{"formula": "Mn₂CoCu₆Si₃S₁₂", "sg": "P1̄", "case": "Si_S", "xc": "ML-r²SCAN with HSE06 band edges", "remark": "further charges may be stable", "transition level above valence band (+1/0) [eV]": 0.6}
{"formula": "Lu2Al2ZnO7", "sg": "Cmmm", "case": "Zr on Zn's site", "xc": "ML-r²SCAN with HSE06 band edges", "remark": "further charges may be stable", "transition level above valence band (+1/0) [eV]": 4.6}
{"formula": "Nb2Se9", "sg": "P-1", "case": "F on Se's site", "xc": "ML-HSE06", "remark": "further charges may be stable", "transition level above valence band (+1/0) [eV]": 0.2}
{"formula": "Be6Ge2As5P3", "sg": "P212121", "case": "interstitial Be", "xc": "ML-r²SCAN+rVV10 with HSE06 band edges", "remark": "further charges may be stable", "transition level above valence band (+1/0) [eV]": 1.1}
{"formula": "Sr₃CdB₈S₁₆", "sg": "P222", "case": "S_B", "xc": "ML-HSE06", "remark": "further charges may be stable", "transition level above valence band (+1/0) [eV]": 1.1}
{"formula": "CsCaCuCl₄", "sg": "P2₁/m", "case": "Csᵢ", "xc": "ML-HSE06", "remark": "further charges may be stable", "transition level above valence band (+1/0) [eV]": 3.6}
{"formula": "K2Se3", "sg": "Cmce", "case": "interstitial Se", "xc": "ML-DD-RSH-CAM", "remark": "further charges may be stable", "transition level above valence band (+1/0) [eV]": 0.6}
{"formula": "AlGeP", "sg": "P3m1", "case": "Si_P", "xc": "ML-DD-RSH-CAM", "remark": "further charges may be stable", "transition level above valence band (+1/0) [eV]": 0.0}